formula, symmetry, functional, result
Sc5Ni, Cmm2, ML-r²SCAN, rms Fermi velocity 1.87 ×10⁵ m/s
Mg8Ga5Co6Cu2O2, Cmmm, ML-r²SCAN, density 5.66 g/cm³
Au3Zn, P63/mmc, ML-r²SCAN, interband ε2 (3 eV) 7.52
Li4MgNi3F12, Im-3, ML-r²SCAN, distance to the next valence band of its spin 0.003 eV
Sr2Hf9Mn2V3Ga2S25, I4/mmm, ML-r2SCAN+rVV10, density 5.67 g/cm³
ZrFeIrAl, F-43m, ML-r²SCAN, ionic permittivity 15.4
MgPtP, P-62m, ML-r²SCAN, sunlight absorbed by an opaque piece 53.8 %
Am3CrBi5, P63/mcm, ML-r2SCAN+rVV10, size of the spin polarisation at Fermi level 23.3 %
Sr2Ti3SiPb2O12, Imm2, ML-r²SCAN, electron mass (along c) 2.56 m_e
Al3GaSn20, Pm-3m, ML-r²SCAN, reflectance (450 nm) 79.6 %
Sc2ZrPdO, P4/mmm, ML-r²SCAN, interband ε2 (5 eV) 8.09
SrMnCl4, P4/mmm, ML-r2SCAN + SOC, valence spin splitting 0.00 meV